Surrogate-model predictions

zinc-blende BN, diffusion of N-site Se via N vacancies, doubly positive; ML-predicted r2SCAN meta-GGA; migration barrier 6.32 eV
rutile SnO2, S interstitial migration, net charge 0; estimated r2SCAN meta-GGA; migration barrier 0.71 eV
SiGe (F-43m), Cd migration by the interstitial mechanism, ordered zinc-blende, charge +2; surrogate r2SCAN meta-GGA; migration barrier 0.63 eV
rutile TiO2, Zn interstitial migration, net charge 0; ML-HSE06 hybrid DFT; migration barrier 0.7 eV
3C-SiC, Nb interstitial migration, net charge 0; surrogate r2SCAN meta-GGA; migration barrier 1.9 eV
rhombohedral LiTaO3, Sb interstitial migration, singly negative; ML-HSE06 hybrid DFT; migration barrier 0.77 eV
zinc-blende ZnTe, W interstitial migration, doubly positive; ML-predicted r2SCAN meta-GGA; migration barrier 1.25 eV
β-Ga2O3, Si interstitial migration, doubly positive; surrogate r2SCAN meta-GGA; migration barrier 0.97 eV
hexagonal La2O3, Mg interstitial migration, net charge 0; ML-HSE06 hybrid DFT; migration barrier 0.94 eV
ZrO2 (P42/nmc), Au migration by the interstitial mechanism, tetragonal, charge +2; surrogate HSE06 hybrid DFT; migration barrier 1.66 eV
bixbyite In2O3, W interstitial migration, net charge +4; estimated r2SCAN meta-GGA; migration barrier 1.64 eV
bcc W, diffusion of W-site Mn via W vacancies; ML-predicted r2SCAN meta-GGA; migration barrier 1.96 eV
orthorhombic YF3, La interstitial migration, triply positive; ML-predicted r2SCAN meta-GGA; migration barrier 2.02 eV
rutile GeO2, Ga interstitial migration, singly positive; estimated r2SCAN meta-GGA; migration barrier 0.59 eV
Ge (Fd-3m), Pd migration by the vacancy mechanism, diamond-cubic, on Ge's site, paired with a vacancy of Ge, charge +1; surrogate r2SCAN meta-GGA; migration barrier 0.9 eV
zinc-blende InP, Al interstitial migration, triply positive; estimated HSE06 hybrid DFT; migration barrier 1.46 eV
bixbyite Y2O3, N interstitial migration, triply positive; ML-predicted r2SCAN meta-GGA; migration barrier 1.1 eV
wurtzite GaN, diffusion of Ga-site Nb via Ga vacancies, singly negative; estimated HSE06 hybrid DFT; migration barrier 2.64 eV
CoSi2 (Fm-3m), C migration by the vacancy mechanism, fluorite-type, on Co's site, paired with a vacancy of Co; ML-predicted r2SCAN meta-GGA; migration barrier 2.82 eV
zinc-blende CdTe, Sn interstitial migration, net charge +4; ML-predicted r2SCAN meta-GGA; migration barrier 1.27 eV
rhombohedral YOF, Sn interstitial migration, net charge +4; estimated r2SCAN meta-GGA; migration barrier 2.73 eV
zinc-blende GaAs, diffusion of Ga-site W via Ga vacancies, doubly negative; ML-r2SCAN meta-GGA; migration barrier 2.24 eV
hcp Ru, diffusion of Ru-site Cr via Ru vacancies; surrogate r2SCAN meta-GGA; migration barrier 2.19 eV
LaAlO3 (R-3c), Au migration by the interstitial mechanism, rhombohedral, charge +1; estimated HSE06 hybrid DFT; migration barrier 1.15 eV
diamond-cubic C, Ag interstitial migration, net charge 0; ML-estimated r2SCAN meta-GGA; migration barrier 2.04 eV
β-Si3N4, C interstitial migration, doubly positive; estimated r2SCAN meta-GGA; migration barrier 0.97 eV
zircon-type ZrSiO4, diffusion of O-site C via O vacancies, net charge 0; surrogate r2SCAN meta-GGA; migration barrier 2.22 eV
zinc-blende GaP, Mo interstitial migration, triply positive; estimated r2SCAN meta-GGA; migration barrier 1.74 eV